Calculated results with some random noise added

Compound & Symmetry & System & Functional & Remark & Result \\
\hline
beta-Ga2O3 & C2/m, No. 12 & Fe–H complex (Fe_{Ga}–H_{i}) & approximate DFT-HSE06 & - & pair binding energy (positive if bound) for Fe_{Ga}^{-} + H_{i}^{+} → (Fe_{Ga}-H_{i})^{0} 0.34 eV \\
wurtzite AlN & P63mc & vacancy of N next to interstitial H & approximate DFT-HSE06 & - & pair binding energy (positive if bound) for V_{N}^{+} + H_{i}^{-} → (V_{N}-H_{i})^{0} 1.34 eV \\
gallium arsenide (GaAs) & - & Be–vacancy complex (Be_{Ga}–V_{Ga}) & approximate DFT-HSE06 & Be_Ga–v_Ga(0) can rearrange into a lower defect; the host may rearrange around Be_Ga–v_Ga(0); Be_Ga–v_Ga can rearrange into a lower defect; v_Ga can rearrange into a lower defect & pair binding energy (positive if bound) for neutral pair from neutral constituents 0.71 eV \\
alpha-quartz SiO2 & P3221, No. 154 & B–Ga complex (B_{Si}–Ga_{Si}) & approximate DFT-HSE06 & - & pair binding energy (positive if bound) for B_{Si}^{-} + Ga_{Si}^{-} → (B_{Si}-Ga_{Si})^{2-} -0.79 eV \\
bixbyite Y2O3 & - & Hf–Si complex (Hf_{Y}–Si_{Y}) & approximate DFT-HSE06 & - & pair binding energy (positive if bound) for Hf_{Y}^{0} + Si_{Y}^{-} → (Hf_{Y}-Si_{Y})^{-} 0.75 eV \\
monoclinic ZrO2 & P21/c & Al on Zr's site next to La on Zr's site & approximate DFT-HSE06 & the host may rearrange around Al_Zr–La_Zr(0) & pair binding energy (positive if bound) for Al_{Zr}^{0} + La_{Zr}^{0} → (Al_{Zr}-La_{Zr})^{0} 1.83 eV \\
β-Si3N4 & - & B–Ti complex (B_{Si}–Ti_{Si}) & approximate DFT-HSE06 & - & pair binding energy (positive if bound) for B_{Si}^{-} + Ti_{Si}^{0} → (B_{Si}-Ti_{Si})^{-} 0.53 eV \\
cadmium telluride (CdTe) & - & Cl–In complex (Cl_{Te}–In_{Cd}) & approximate DFT-HSE06 & - & pair binding energy (positive if bound) for Cl_{Te}^{+} + In_{Cd}^{+} → (Cl_{Te}-In_{Cd})^{2+} -0.35 eV \\
corundum (Al2O3) & - & F–vacancy complex (F_{O}–V_{O}) & approximate DFT-HSE06 & - & pair binding energy (positive if bound) for F_{O}^{+} + V_{O}^{2+} → (F_{O}-V_{O})^{3+} -0.67 eV \\
ordered Hf0.5Zr0.5O2 & Pc, No. 7 & H–H complex (H_{i}–H_{i}), compositionally ordered alloy & approximate DFT-HSE06 & - & pair binding energy (positive if bound) for neutral pair from neutral constituents 2.91 eV \\
Si & - & Te–Cl complex (Te_{Si}–Cl_{i}) & approximate DFT-HSE06 & - & pair binding energy (positive if bound) for EF at the VBM -0.73 eV \\
molybdenite (MoS2) & P63/mmc, No. 194 & F–Ta complex (F_{S}–Ta_{Mo}) & approximate DFT-HSE06 & - & pair binding energy (positive if bound) for EF at the VBM 1.16 eV \\
rhombohedral LaAlO3 & - & F–vacancy complex (F_{O}–V_{La}) & approximate DFT-HSE06 & - & pair binding energy (positive if bound) for F_{O}^{+} + V_{La}^{3-} → (F_{O}-V_{La})^{2-} 1.02 eV \\
4H-SiC & - & S replacing C complexed with vanadium replacing Si & approximate DFT-HSE06 & - & pair binding energy (positive if bound) for S_{C}^{2+} + vanadium_{Si}^{0} → (S_{C}-vanadium_{Si})^{2+} 0.99 eV \\
sinoite (Si2N2O) & - & vacancy–H complex (V_{Si}–H_{i}) & approximate DFT-HSE06 & the host may rearrange around v_Si–H_i(+1); v_Si can rearrange into a lower defect & pair binding energy (positive if bound) for V_{Si}^{0} + H_{i}^{+} → (V_{Si}-H_{i})^{+} 2.2 eV \\
hexagonal La2O3 & P-3m1, No. 164 & O–O complex (O_{i}–O_{i}) & approximate DFT-HSE06 & - & pair binding energy (positive if bound) for neutral pair from neutral constituents -0.64 eV \\
α-quartz GeO2 & - & N–H complex (N_{O}–H_{i}) & approximate DFT-HSE06 & - & pair binding energy (positive if bound) for N_{O}^{0} + H_{i}^{+} → (N_{O}-H_{i})^{+} 0.81 eV \\
aluminum arsenide (AlAs) & - & O–H complex (O_{As}–H_{i}) & approximate DFT-HSE06 & - & pair binding energy (positive if bound) for O_{As}^{+} + H_{i}^{+} → (O_{As}-H_{i})^{2+} 0.17 eV \\
C & Fd-3m, No. 227 & Mg–Sn complex (Mg_{C}–Sn_{C}) & approximate DFT-HSE06 & - & pair binding energy (positive if bound) for Mg_{C}^{2-} + Sn_{C}^{0} → (Mg_{C}-Sn_{C})^{2-} 0.32 eV \\
m-HfO2 & - & Mg–N complex (Mg_{Hf}–N_{O}) & approximate DFT-HSE06 & the host may rearrange around Mg_Hf–N_O(+5); Mg_Hf–N_O(+5) may not be converged; the host may rearrange around Mg_Hf(+1) & pair binding energy (positive if bound) for Mg_{Hf}^{+} + N_{O}^{4+} → (Mg_{Hf}-N_{O})^{5+} 1.93 eV \\
tetragonal SrTiO3 & I4/mcm, No. 140 & Al–Sc complex (Al_{Ti}–Sc_{Ti}) & approximate DFT-HSE06 & sensitive to the host's soft mode; the perfect host can distort, which the reference lacks & pair binding energy (positive if bound) for Al_{Ti}^{-} + Sc_{Ti}^{-} → (Al_{Ti}-Sc_{Ti})^{2-} 0.09 eV \\
zinc oxide (ZnO) & - & Cu–Na complex (Cu_{Zn}–Na_{Zn}) & approximate DFT-HSE06 & a level of Na_Zn may be missing & pair binding energy (positive if bound) for Cu_{Zn}^{0} + Na_{Zn}^{-} → (Cu_{Zn}-Na_{Zn})^{-} 0.09 eV \\
HfSiO4 & I41/amd & Al on Si's site next to Ti on Hf's site & approximate DFT-HSE06 & - & pair binding energy (positive if bound) for EF at the VBM 0.28 eV \\
gallium nitride (GaN) & - & Al–C complex (Al_{Ga}–C_{Ga}) & approximate DFT-HSE06 & - & pair binding energy (positive if bound) for Al_{Ga}^{0} + C_{Ga}^{+} → (Al_{Ga}-C_{Ga})^{+} -0.08 eV \\